ML-r2SCAN+rVV10 gives Y2ScS4 (C2/m) a predicted electronic band gap Eg with SOC included of 0.02 eV.
ML-r2SCAN predicts that NRhSc4Sn (Cmcm) has a predicted electronic band gap Eg with SOC included of 0.00 eV.
ML-HSE06 predicts that F6Li2MnPb (R3) has a predicted electronic band gap Eg with SOC included of 4.80 eV.
ML-HSE06 gives MgO3Se (C2/c) a predicted electronic band gap Eg with SOC included of 5.56 eV.